Neither calculated nor measured, every value below is a machine-learned model's estimate of what the named method would find. Some random noise has been added.

The estimated r2SCAN result for the relaxed work of separation (cost per unit area of detaching the film, with the impurity on the more favourable face) of a layer of TiN(001) on a substrate of La-ended La2SiO5(010) (X1 oxyorthosilicate structure) with 7.3e14 Al atoms per square centimetre sandwiched between them (remark: not checked against measurements) is 0.7 J/m2.
For A-type sesquioxide-type La2O3(0001) coated with Au(111), with 9.6 atoms/nm² of N at the boundary (remark: not checked against measurements), the work of adhesion (energy per area to part the interface into relaxed surfaces, leaving the impurity where the energy is lower) at the estimated r2SCAN level of theory is 0.1 J/m2.
As for Ag(001)/anti-rutile-type Ti2N(101) with C at 1/3 monolayer coverage between film and substrate (remark: not checked against measurements), the impurity-modified work of separation with estimated r2SCAN comes out at 1.94 J/m2.
According to estimated r2SCAN, the work of separation (relaxed, with the impurity staying on whichever surface gives the lower energy) for Nb(110) bonded to Si-ended X1 oxyorthosilicate-type La2SiO5(010) with P at 12.9 atoms per nm² in between (remark: not checked against measurements) equals 0.2 J/m2.
If you need the interfacial work of separation (both surfaces relaxed, impurity retained by the one that binds it more strongly) for Pt(111) on SiO2(001) (α-cristobalite structure) with 7.0 C atoms per square nanometre where the two meet (remark: not checked against measurements), estimated r2SCAN gives 1.9 J/m².
System: the Pd(001)/HfO2(-111) (baddeleyite structure) junction incorporating 11.5 atoms of F per square nanometre (remark: this method failed a lab check: a work of adhesion's change between two substrates); functional: estimated r2SCAN+rVV10; work of separation (relaxed separated slabs minus the joined interface, per unit area, with the impurity on its preferred side): 1.8 J/m².
Method: estimated r2SCAN; property: interfacial work of separation; structure: the Au(111)/B-ended CuAl2-type W2B(001) interface with 0.54 ML of Cr (remark: not checked against measurements); value: 2.8 J/m2.
The estimated r2SCAN result for the work of adhesion (energy per area to part the interface into relaxed surfaces, leaving the impurity where the energy is lower) of the interface between Ag(111) and InTaO4(010) (wolframite structure) containing B impurities at 1.2e15 cm⁻² (remark: not checked against measurements) is about 0.9 J/m2.
System: the Sn(100)/α-cristobalite-type SiO2(111) boundary decorated with 11.4 O atoms per square nanometre (remark: this method failed a lab check: a work of adhesion's change between two substrates); functional: estimated r2SCAN+rVV10; relaxed separation energy per unit area: 0.5 J/m².
The table lists the estimated r2SCAN+rVV10 impurity-modified work of separation for the TiN(001)/SiC(110) (zinc blende structure) junction incorporating 8.4 atoms/nm² of H (remark: this method failed its lab check) as 1.01 J/m2.
Estimated r2SCAN | the Ba(110)/rock salt-type MgO(001) boundary decorated with N at a coverage of 1.83 ML (remark: not checked against measurements) | separation energy per unit area (after relaxation, impurity kept on the side that minimizes the energy) | about 0.0 J/m2
